Surrogate-model predictions

[ML-estimated HSE06] 4H-SiC (space group P63mc), Sb_Si-C_i pair (remark: shallow levels aren't counted): position of the +1/0 level above the VBM = 1.84 eV
[ML-estimated HSE06] 2H-WSe2 (space group P63/mmc), iron atom occupying a tungsten site next to a tungsten vacancy (remark: shallow levels aren't counted): transition level for -2/-3 relative to the VBM = 1.4 eV